Estimated by a model fitted to DFT

Ir (001) coating on GeO₂ (101) (rutile structure) by ML-predicted r2SCAN+rVV10 (remark: this method failed a lab check: a work of adhesion's change between two substrates) => work of interfacial separation per unit area 2.1 J m⁻²
cubic TmMg (110) covered by cubic NbC (100) by ML-predicted r2SCAN+rVV10 => interface separation energy 2.7 J m⁻²